Neural-network predictions (not calculations):

At the ML-r²SCAN+rVV10 level, melt-quenched amorphous (SiO2)0.901(B2O3)0.099 (remark: a learned potential made the glass) shows a density (d) of 2.14 g cm⁻³.

According to ML-DFT (r2SCAN), Au3Zn/BAs (001) has an energy per unit interface area of 0.56 J/m².